Estimates for ideal, clean interfaces

We ran ML-estimated r2SCAN+rVV10 on hexagonal LaGa2(10-12) grown on cubic ScAl3(100) and found that its work of interfacial separation is 1.9 J/m^2.

When Pm-3m Pd3Sn(110) on F-43m BP(110) is calculated with ML-estimated r2SCAN+rVV10 (remark: this method failed a lab check: work of separation), the work of interfacial separation is 2.6 J/m^2.